Estimates for ideal, clean interfaces

Calculations on a film of cubic BaNbO<sub>3</sub>(110) on L12 NbIr<sub>3</sub>(100) with surrogate r2SCAN+rVV10 yield a work of separation of 2.44 J/m².

Calculations on a film of hexagonal Ti<sub>2</sub>AlC(0001) on HfO<sub>2</sub>(010) (Pbca) with surrogate r2SCAN+rVV10 (remark: this method failed a lab check: work of separation) yield a work of separation of 3.29 J/m².

With surrogate r2SCAN+rVV10, we obtain for a film of MAX-phase V<sub>2</sub>GaC(10-10) on tetragonal GeO<sub>2</sub>(110) (remark: this method failed a lab check: work of separation) a work of separation of 1.59 J/m².

With surrogate r2SCAN+rVV10, we obtain for Ba(110) deposited on TiO<sub>2</sub>(101) (rutile type) (remark: this method failed a lab check: a work of adhesion's change between two substrates) a work of separation of 1.66 J/m².

Calculations on a film of C40 TaGe<sub>2</sub>(0001) on trigonal ZrSe<sub>2</sub>(0001) with surrogate r2SCAN+rVV10 (remark: this method failed a lab check: work of separation) yield a work of separation of 0.76 J/m².

With surrogate r2SCAN+rVV10, we obtain for P4/nmm ZrSiS(001) on P63/mmc Ti(10-10) a work of separation of 2.69 J/m².

Calculations on a film of α-Ti<sub>3</sub>AlC<sub>2</sub>(0001) on tetragonal CuAlSe<sub>2</sub>(101) with surrogate r2SCAN+rVV10 (remark: this method failed a lab check: work of separation) yield a work of separation of 2.49 J/m².

Calculations on a film of TaN(10-10) (P-62m) on SnSe(100) (Pnma) with surrogate r2SCAN+rVV10 (remark: this method failed a lab check: work of separation) yield a work of separation of 1.82 J/m².

Calculations on a film of cubic LaPd<sub>3</sub>(111) on tetragonal Hf<sub>2</sub>Ge(112) with surrogate r2SCAN+rVV10 yield a work of separation of 3.27 J/m².

Calculations on a film of trigonal Pd<sub>3</sub>P<sub>2</sub>S<sub>8</sub>(0001) on rhombohedral YOF(0001) with surrogate r2SCAN+rVV10 yield a work of separation of 0.11 J/m².

With surrogate r2SCAN+rVV10, we obtain for a film of monoclinic Y<sub>2</sub>SiO<sub>5</sub>(20-1) on orthorhombic InVO<sub>4</sub>(010) a work of separation of 1.18 J/m².

With surrogate r2SCAN+rVV10, we obtain for Na(110) deposited on fluorite-structured CdF<sub>2</sub>(111) (remark: this method failed a lab check: a work of adhesion's change between two substrates) a work of separation of 2.17 J/m².